glassy LaSiOxNy (La:Si = 61:39, O:N = 83:17) by ML-HSE (remark: a learned potential made the glass) → predicted gap with tail states 4.40 eV
amorphous Ti52Ta25As23 oxynitride with 36% N by ML-HSE (remark: a learned potential made the glass) → predicted gap with tail states 2.89 eV
glassy SiAlOxNy (Si:Al = 56:44, O:N = 76:24) by ML-HSE (remark: a learned potential made the glass) → predicted gap with tail states 4.64 eV
glassy Si0.13As0.28Te0.43S0.16 by ML-HSE (remark: a learned potential made the glass) → predicted gap without tail states 1.73 eV
glassy Zr0.46S0.54 by ML-r²SCAN+D3 (remark: a learned potential made the glass) → predicted gap without tail states 2.57 eV
amorphous As59Ti19Al18La4 oxide by ML-r²SCAN (remark: a learned potential made the glass) → predicted gap with tail states 3.10 eV
glassy Si0.88Y0.12O1.94 by ML-r²SCAN (remark: a learned potential made the glass) → predicted gap with tail states 4.96 eV
glassy Ga0.16As0.07Te0.77 by ML-HSE (remark: a learned potential made the glass) → predicted gap without tail states 1.25 eV
glassy Ge0.21Si0.16S0.63 by ML-HSE (remark: a learned potential made the glass) → predicted gap without tail states 3.06 eV
glassy As0.56S0.44 by ML-r²SCAN+D3 (remark: a learned potential made the glass) → predicted gap without tail states 1.80 eV
glassy Si0.7Sc0.3O1.85 by ML-r²SCAN (remark: a learned potential made the glass) → predicted gap with tail states 4.33 eV
glassy Ge0.06Si0.23S0.71 by ML-r²SCAN+D3 (remark: a learned potential made the glass) → predicted gap without tail states 2.78 eV
amorphous Si65Ta29Sc6 oxide by ML-r²SCAN (remark: a learned potential made the glass) → predicted gap with tail states 4.02 eV
glassy SiSrOxNy (Si:Sr = 90:10, O:N = 68:32) by ML-r²SCAN (remark: a learned potential made the glass) → predicted gap with tail states 3.49 eV
glassy SiLaOxNy (Si:La = 81:19, O:N = 90:10) by ML-r²SCAN (remark: a learned potential made the glass) → predicted gap with tail states 3.78 eV
glassy As0.64Sb0.16Se0.2 by ML-r²SCAN+D3 (remark: a learned potential made the glass) → predicted gap without tail states 1.24 eV
glassy Ge0.44Te0.19S0.37 by ML-HSE (remark: a learned potential made the glass) → predicted gap without tail states 1.78 eV
glassy Ge0.12Si0.23As0.12Se0.53 by ML-r²SCAN+D3 (remark: a learned potential made the glass) → predicted gap without tail states 1.86 eV
amorphous Ge12Se66Te22 by ML-r²SCAN+D3 (remark: a learned potential made the glass) → predicted gap without tail states 1.35 eV
glassy Ga0.33Se0.1S0.57 by ML-r²SCAN+D3 (remark: a learned potential made the glass) → predicted gap without tail states 2.06 eV
glassy Ge0.3Sb0.23Te0.24S0.23 by ML-r²SCAN+D3 (remark: a learned potential made the glass) → predicted gap without tail states 1.14 eV
amorphous Al44Y28Si16Sr12 oxide by ML-HSE (remark: a learned potential made the glass) → predicted gap with tail states 5.31 eV
glassy SiAlLaOxNy (Si:Al:La = 83:9:8, O:N = 73:27) by ML-r²SCAN (remark: a learned potential made the glass) → predicted gap with tail states 3.46 eV
glassy Ga0.19Se0.43S0.38 by ML-HSE (remark: a learned potential made the glass) → predicted gap without tail states 1.89 eV
GeO₂-Al₂O₃-Y₂O₃ glass (molar ratio 65.8:18.8:15.4) by ML-r²SCAN (remark: a learned potential made the glass) → predicted gap with tail states 3.88 eV
glassy Si0.55Sr0.27Al0.18O1.64 by ML-r²SCAN (remark: a learned potential made the glass) → predicted gap with tail states 4.38 eV
glassy Ga0.1Ge0.18Te0.5Se0.22 by ML-r²SCAN+D3 (remark: a learned potential made the glass) → predicted gap without tail states 1.07 eV
amorphous Si23Ge12Te31Se34 by ML-r²SCAN+D3 (remark: a learned potential made the glass) → predicted gap without tail states 1.50 eV
glassy SiSrAlOxNy (Si:Sr:Al = 44:36:20, O:N = 86:14) by ML-HSE (remark: a learned potential made the glass) → predicted gap with tail states 4.38 eV
glassy Ge0.2Sb0.16S0.64 by ML-HSE (remark: a learned potential made the glass) → predicted gap without tail states 2.88 eV
glassy Al0.22Ge0.5Te0.21Se0.07 by ML-r²SCAN+D3 (remark: a learned potential made the glass) → predicted gap without tail states 1.47 eV
glassy Si0.93Sc0.07O1.965 by ML-HSE (remark: a learned potential made the glass) → predicted gap with tail states 6.24 eV